Surrogate-model predictions

Crystal & System & Functional & Hopping barrier for long-range diffusion [eV] \\
\hline
GeO2 & interstitial Al atom in charge state +1, rutile & ML-predicted r2SCAN & 1.28 \\
Sc2O3 & Br_i with charge +1, bixbyite & ML-r2SCAN & 1.6 \\